Compound	Space group	Case	Theory	Result
MnLi2P4O12	Cmm2, no. 35	at 300 K	ML-r2SCAN+U	κ_lat without phonon-isotope scattering 1.76 W m-1 K-1
VCaRb2F6	Fm-3m, no. 225	at 300 K	ML-r2SCAN+U	κ_lat without phonon-isotope scattering 2.39 W m-1 K-1
Fe2SrOS2	Pmmn, no. 59	at 300 K	ML-r2SCAN meta-GGA	κ_lat without phonon-isotope scattering 4.4 W m-1 K-1
Ga5Tl3O12	Cm, no. 8	-	ML-r2SCAN meta-GGA	mean κ_lat at 300 K with no phonon–isotope scattering (r2SCAN phonon BTE) 2.76 W m-1 K-1